{"formula": "Ag₂PdIrF₈", "sg": "P-1", "xc": "ML-r²SCAN, quasi-harmonic to first order", "r2SCAN-calculated average linear thermal expansivity at T = 300 K [ppm/K]": 17.2}
{"formula": "VTi₃B₈", "sg": "C2/m", "xc": "ML-r²SCAN, quasi-harmonic to first order", "r2SCAN-calculated average linear thermal expansivity at T = 300 K [ppm/K]": 5.4}
{"formula": "Ca₂ZrO₄", "sg": "I4/mmm", "xc": "ML-r²SCAN, quasi-harmonic to first order", "r2SCAN-calculated average linear thermal expansivity at T = 300 K [ppm/K]": 11.7}
{"formula": "YSi2", "sg": "P6/mmm", "xc": "ML-r2SCAN meta-GGA", "mean linear CTE at 300 K [ppm/K]": 20.3}
{"formula": "Cu₂B₂O₃I₂", "sg": "P321", "xc": "ML-r2SCAN meta-GGA", "mean linear CTE at 300 K [ppm/K]": 14.5}
{"formula": "Ba₁₂Ga₉Au₄Se₁₂N₃", "sg": "P6₃/m", "xc": "ML-r2SCAN meta-GGA", "mean linear CTE at 300 K [ppm/K]": 14.4}
{"formula": "Zr₃Sn₂O₁₀", "sg": "P-1", "xc": "ML-r2SCAN meta-GGA", "mean linear CTE at 300 K [ppm/K]": 4.6}
{"formula": "Dy2HfMn2Pt2O13", "sg": "Cc", "xc": "ML-r²SCAN, quasi-harmonic to first order", "r2SCAN-calculated average linear thermal expansivity at T = 300 K [ppm/K]": 5.8}
{"formula": "Ni5O4S", "sg": "P63/mmc", "xc": "ML-r²SCAN, quasi-harmonic to first order", "r2SCAN-calculated average linear thermal expansivity at T = 300 K [ppm/K]": 11.3}
{"formula": "MnZn", "sg": "P213", "xc": "ML-r2SCAN meta-GGA", "mean linear CTE at 300 K [ppm/K]": 19.6}
{"formula": "BaRhP", "sg": "I41md", "xc": "ML-r²SCAN, quasi-harmonic to first order", "r2SCAN-calculated average linear thermal expansivity at T = 300 K [ppm/K]": 10.5}
{"formula": "PbAg₃", "sg": "Pm-3m", "xc": "ML-r²SCAN, quasi-harmonic to first order", "r2SCAN-calculated average linear thermal expansivity at T = 300 K [ppm/K]": 25.1}
{"formula": "Sr₂Mg₁₄Al₅In₅", "sg": "Cm", "xc": "ML-r²SCAN, quasi-harmonic to first order", "r2SCAN-calculated average linear thermal expansivity at T = 300 K [ppm/K]": 19.1}
{"formula": "Mg4Au2Ga", "sg": "R-3m", "xc": "ML-r²SCAN, quasi-harmonic to first order", "r2SCAN-calculated average linear thermal expansivity at T = 300 K [ppm/K]": 19.0}
{"formula": "CuSi6Pt10", "sg": "Fmmm", "xc": "ML-r²SCAN+rVV10, quasi-harmonic to first order", "r2SCAN-calculated average linear thermal expansivity at T = 300 K [ppm/K]": 8.4}
{"formula": "Sr₃Cd₄Ni₈SnTe₁₆", "sg": "P2₁", "xc": "ML-r²SCAN+rVV10", "mean linear CTE at 300 K [ppm/K]": 11.3}